ML estimates for possibly hypothetical materials.

With ML-r²SCAN with HSE06 band edges, we obtain for TiIr on AlGaN2(000-1) (remark: this method failed a lab check) an electron barrier height of 1.6 eV.
Calculations on GaAs(001) contacted by YPd3 with ML-r²SCAN with HSE06 band edges (remark: this method failed a lab check) yield an electron barrier height of 0.6 eV.
With ML-r²SCAN with HSE06 band edges, we obtain for Nb6C5 on InAlAs2(001) (remark: this method failed a lab check) an electron barrier height of 0.4 eV.
With ML-r²SCAN with HSE06 band edges, we obtain for Lu5Si3 on Si(111), with segregated Ca (remark: this method failed a lab check) an electron barrier height of 0.3 eV.
Calculations on O-terminated diamond(110) contacted by WIr with ML-r²SCAN with HSE06 band edges (remark: this method failed a lab check) yield an electron barrier height of 3.6 eV.
With ML-r²SCAN with HSE06 band edges, we obtain for ScGa2 on AlP(001) (remark: this method failed a lab check) an electron barrier height of 0.4 eV.
Calculations on LaC2 on In2AsP(001) with ML-r²SCAN with HSE06 band edges (remark: this method failed a lab check) yield an electron barrier height of -0.3 eV.
With ML-r²SCAN with HSE06 band edges, we obtain for GaN(000-1) contacted by RhGe (remark: this method failed a lab check) an electron barrier height of 1.1 eV.
Calculations on ZnO(000-1) contacted by ZrGe with ML-r²SCAN with HSE06 band edges (remark: this method failed a lab check) yield an electron barrier height of 0.2 eV.
Calculations on TaIr on 6H-SiC(000-1) with ML-r²SCAN with HSE06 band edges (remark: this method failed a lab check) yield an electron barrier height of 0.9 eV.
Calculations on c-BN(001) contacted by AuZn with ML-r²SCAN with HSE06 band edges (remark: this method failed a lab check) yield an electron barrier height of 3.2 eV.
Calculations on Ge(111) contacted by Zr2Ga with ML-r²SCAN with HSE06 band edges (remark: this method failed a lab check) yield an electron barrier height of 0.5 eV.
Calculations on c-BN(110) contacted by Hf2Cu with ML-r²SCAN with HSE06 band edges (remark: this method failed a lab check) yield an electron barrier height of 3.3 eV.
With ML-r²SCAN with HSE06 band edges, we obtain for AlSb(110) contacted by Ti3Ga (remark: this method failed a lab check) an electron barrier height of 0.8 eV.
Calculations on 4H-SiC(000-1) contacted by VIr3 with ML-r²SCAN with HSE06 band edges (remark: this method failed a lab check) yield an electron barrier height of 1.2 eV.
Calculations on diamond(110) contacted by Sc3In with ML-r²SCAN with HSE06 band edges (remark: this method failed a lab check) yield an electron barrier height of 4.3 eV.
Calculations on CdSe(0001) contacted by PdBi2 with ML-r²SCAN with HSE06 band edges (remark: this method failed a lab check) yield an electron barrier height of -0.1 eV.
Calculations on ZnS(110) contacted by Zr2Rh with ML-r²SCAN with HSE06 band edges (remark: this method failed a lab check) yield an electron barrier height of 1.0 eV.
Calculations on AlN(0001) contacted by HfW2 with ML-r²SCAN with HSE06 band edges (remark: this method failed a lab check) yield an electron barrier height of 3.1 eV.
Calculations on BeTe(001) contacted by Ta5Si3 with ML-r²SCAN with HSE06 band edges (remark: this method failed a lab check) yield an electron barrier height of 1.9 eV.
Calculations on Si(001) contacted by Zr3Ir, with segregated Bi with ML-r²SCAN with HSE06 band edges (remark: this method failed a lab check) yield an electron barrier height of 0.3 eV.
Calculations on β-Ga2O3(100) contacted by LuSi with ML-r²SCAN with HSE06 band edges (remark: this method failed a lab check) yield an electron barrier height of 0.0 eV.
Calculations on Mg2Y on 3C-SiC(110) with ML-r²SCAN with HSE06 band edges (remark: this method failed a lab check) yield an electron barrier height of 0.6 eV.
Calculations on GaN(000-1) contacted by MgEr with ML-r²SCAN with HSE06 band edges (remark: this method failed a lab check; 4f levels left out) yield an electron barrier height of 0.3 eV.